1. Mn₈Pt₃Br₂₇Cl (P1, triclinic): ML-r2SCAN+rVV10 and HSE06 energy harvesting figure of merit in the optimum orientation 0.20 GPa